Calculated results with some random noise added

| Compound | System | Functional | Remark | ε(0/1+) − E<sub>v</sub> [eV] |
|---|---|---|---|---|
| 4H-SiC | Sc dopant on a Si site neighboring interstitial H | approximate hybrid DFT (HSE06) | at or just beyond a band edge in HSE06 | 0 |